Surrogate-model predictions

Q: What does ML-estimated HSE06 give for a complex of lithium at an aluminum site and a V_O vacancy in α-Al2O3 (R-3c)?
A: The binding energy evaluated at mid-gap is 2.03 eV.

Task: estimate the surrogate HSE06 result for Cl on N's site next to Hf on Ga's site in wurtzite GaN.
Answer: binding energy for all-neutral constituents 0.17 eV

Q: What does surrogate HSE06 give for C on La's site next to Hf on La's site in hexagonal La2O3?
A: The binding energy associated with C_La(-5) + Hf_La(-1) → C_La–Hf_La(-6) is 0.74 eV.

Q: What does ML-HSE06 give for a nearest-neighbor pair of an iron interstitial and a titanium atom occupying a zirconium site in monoclinic ZrO2?
A: The complex binding energy for total charge -1 is 0.37 eV.

Q: What does estimated HSE06 give for one C atom in place of a host O atom paired with one Ge atom in place of a host Sn atom at nearest-neighbour distance in rutile SnO2?
A: The binding energy (positive if they attract) (C_O(+4) + Ge_Sn(0) → C_O–Ge_Sn(+4)) is 1.25 eV.

Q: What does surrogate HSE06 give for Cl substituting for As and In occupying one Ga site on neighbouring sites in zinc-blende GaAs (F-43m)?
A: The pair binding energy (Cl_As(+2) + In_Ga(0) → Cl_As–In_Ga(+2)) is 0.2 eV.

Q: What does ML-predicted HSE06 give for the Hf monovacancy paired with a vacancy on the Hf sublattice at nearest-neighbour distance in HfZrO4 (Pc) (an ordered alloy)?
A: The binding energy (positive if they attract) (v_Hf(-2) + v_Hf(-2) → v_Hf–v_Hf(-4)) is 1.05 eV.

Task: estimate the ML-HSE06 result for N substituting for C with Cl occupying one C site as its nearest neighbour in 4H-SiC.
Answer: pair binding energy for a Fermi level at the conduction band's bottom 0.82 eV